Within ML-r²SCAN, Cu<sub>2</sub>Pt<sub>9</sub>Os (P4/mmm, no. 123) is found to have a predicted band gap of 0.00 eV.
SrY3Ru (Cm) was studied in ML-r²SCAN, where its plasma frequency equals 1.67 eV.
the GeBaN<sub>2</sub>(0001) surface (R3m, no. 160) was studied in ML-r²SCAN, where its CO adsorption energy (r2SCAN) equals -1.23 eV.
C<sub>17</sub>H<sub>19</sub>ClTe (P-1, no. 2) was studied in ML-r2SCAN+rVV10, where its electron band mass equals 4.4 mₑ.
Nb3SeBr4Cl3 (P3m1) was studied in ML-r2SCAN+rVV10, where its valence-band hole effective mass equals 9.6 mₑ.
LaGaO<sub>3</sub> (001) with a ThTe (110) overlayer, coincidence cell 2 was studied in ML-r2SCAN+rVV10 with HSE06 band edges (remark: this method failed a lab check), where its Φ<sub>Bn</sub> equals 1.14 eV.
Within an ML model of a dielectric-dependent hybrid + spin-orbit coupling, the SrGe<sub>0.75</sub>Zr<sub>0.25</sub>O<sub>3</sub>/CaGeO<sub>3</sub> interface, (001) orientation, at the in-plane lattice constant of SrZrO<sub>3</sub> (remark: this method failed a lab check) is found to have a hole barrier from SrZr<sub>0.25</sub>Ge<sub>0.75</sub>O<sub>3</sub> into CaGeO<sub>3</sub> of 0.14 eV.
Bi<sub>3</sub>Ni<sub>7</sub>Ce<sub>2</sub>As<sub>4</sub> (P2, no. 3) was studied in ML-r2SCAN+rVV10, from the Fermi surface, where its directionally averaged Drude plasma energy equals 2.23 eV.
Within ML-r2SCAN+rVV10, SnO<sub>2</sub> (101) covered by LaS (100), coincidence cell 2 (remark: this method failed a lab check) is found to have a work per unit area to separate the interface into two free surfaces of 2.65 J m-2.
IrAg<sub>32</sub>Te<sub>16</sub>Si<sub>15</sub>S<sub>8</sub> (P1, no. 1) was studied in ML-r2SCANh, where its ΔH<sub>f</sub> equals -0.14 eV/atom.
Within ML-r²SCAN, Mg<sub>26</sub>O<sub>25</sub> (R-3, no. 148) is found to have a predicted band gap of 0.75 eV.
BaHf0.75Ti0.25O3/KSbO3 on GdScO3(001) was studied in an ML model of a dielectric-dependent hybrid + spin-orbit coupling (remark: this method failed a lab check), where its hole barrier from BaHf<sub>0.75</sub>Ti<sub>0.25</sub>O<sub>3</sub> into KSbO<sub>3</sub> equals 0.24 eV.
Selenium-site carbon in Cu<sub>3</sub>AsSe<sub>3</sub> (Pnma, no. 62) was studied in ML-r2SCAN with HSE06 band edges (remark: further charges may be stable), where its (0/−1) defect level above the top of the valence band equals 0.18 eV.
The (102) surface of Co3Rh2Pd4 (I4/mmm) was studied in ML-r²SCAN, where its vacuum work function equals 4.77 eV.
MoScGe (Pnma, no. 62) was studied in ML-r²SCAN, where its plasma frequency equals 2.95 eV.
Within ML-r²SCAN, VTa<sub>3</sub>Al<sub>8</sub>Li<sub>4</sub>N<sub>16</sub> (P2<sub>1</sub>, no. 4) is found to have a shear elastic modulus of 78 GPa.